README: all listed values are machine-learned estimates of what the stated method would give and should not be cited as calculations or measurements. Some random noise has been added.

Going by ML-r2SCAN, the minimum segregation energy (interface minus semiconductor interior, at the most favourable site) for YGa6 on Si(001) with a substitutional P atom at the interface (remark: an idealized interface) should be -1.24 eV.
Turning to an extra Zr atom between lattice sites at the interface of Si(111) with an overlayer of Zr5Si3 (remark: an idealized interface), the ML-r2SCAN dopant segregation energy (best interface site relative to the semiconductor interior, negative if the interface is preferred) amounts to -2.38 eV.
For a system consisting of the Cu interstitial located at the Si(110)/Gd3Si5 (AlB2 type with ordered vacancies) boundary (remark: an idealized interface), the ML-r2SCAN dopant segregation energy (positive if the dopant prefers the semiconductor interior to every interface site) is about -1.5 eV.
Method: ML-r2SCAN+rVV10; property: work of adhesion (energy per area to part the interface into relaxed surfaces, leaving the impurity where the energy is lower); structure: an interface holding F at 0.64 monolayer coverage between TiAl(101) and Ti-ended Mn5Si3-type Ti5Si3(0001) (remark: this method has passed no lab check, and failed one on pairs that react); value: 1.30 J/m2.
In the ML-r2SCAN description of one Nb atom in an interstitial position at the interface of Si(001) with an overlayer of alpha-FeSi2 (tetragonal) (remark: an idealized interface), the bulk-to-interface segregation energy is about -1.84 eV.
ML-HSE06 neutral-state binding energy for the first-neighbour pair formed by one Bi atom in place of a host S atom and Mo on the W sublattice in bulk 2H-WS2: 0.4 eV.
As for the nearest-neighbour configuration of the Co interstitial and interstitial Fe in Si, the pair binding strength (energy by which the neutral pair lies below its separate neutral constituents) with ML-HSE06 comes out at 1.4 eV.
The ML-HSE06 functional places the pair binding energy for the P_O substitutional defect directly beside a single Sn atom replacing Zr in ZrSiO4 (remark: all defects neutral) at 0.4 eV.
Within ML-r2SCAN, the relaxed adhesion energy (work per area to split the interface, minimized over which surface keeps the impurity) for a layer of Al(001) on a substrate of corundum-type Al2O3(0001) with 7.2 atoms/nm² of P sandwiched between them (remark: not checked against measurements) comes to about 1.1 J/m2.
Our ML-HSE06 estimate of the binding energy for the 1NN complex of the Si_As substitutional defect with Ta substituting for B in zinc-blende BAs (remark: all defects neutral) is about 2.0 eV.
In this work, the relaxed separation work (lower of the values for leaving the impurity on the film or on the substrate) for a layer of Pt(111) on a substrate of ZnO(10-10) (wurtzite structure) with F at an areal density of 12.9 nm^-2 sandwiched between them (remark: this method failed a lab check: a work of adhesion's change between two substrates) at the ML-r2SCAN+rVV10 level is 1.8 J/m².
In ML-r2SCAN+rVV10, the relaxed work of separation (impurity left on the energetically preferred surface) associated with Cd(0001)/tetragonal zirconia-type HfO2(001) with C at a coverage of 0.58 ML between film and substrate (remark: this method failed a lab check: a work of adhesion's change between two substrates) is 0.6 J/m².
The short answer is that the ML-r2SCAN energy of segregation (dopant at the optimal interface site minus dopant in the semiconductor) for Cr on Ge(111) with the Bi-on-Ge substitution at the interface (remark: an idealized interface) is -0.79 eV.
What does ML-HSE06 give for the binding energy (energy released when two neutral defects form a neutral pair) of the Sb-on-N substitution and an interstitial Ag atom on neighbouring sites in cubic BN? about 0.7 eV.
Going by ML-HSE06, the defect binding energy (pair and separate parts all uncharged, positive means bound) for the Zn_Si substitutional defect and a single Ga atom replacing Si on neighbouring sites in SiGe should be 0.3 eV.
Density functional theory with ML-HSE06 puts the pair stabilization energy (energy saved by combining two neutral defects into a neutral complex) for a single O vacancy paired with a single Li atom replacing Sn at nearest-neighbour distance in SnO2 (P42/mnm) at 4.4 eV.
With exchange and correlation described by ML-HSE06, the binding energy (cost of moving the two defects far apart, all species neutral) for Sc2O3 containing interstitial Ta and Ni at an interstitial site as nearest neighbours is 0.8 eV.
For the segregation energy (final minus initial energy as the dopant leaves the semiconductor interior for the best interface site) of a single Ta interstitial at the interface of Ge(001) with an overlayer of alpha-FeSi2 (remark: an idealized interface), ML-r2SCAN yields about -4.09 eV.
